At the ML-r²SCAN+rVV10 with HSE06 band edges level, monolayer PbI2 on TaC(100) (remark: this method failed a lab check) shows a barrier height Φ$_{Bn}$ of -0.49 eV.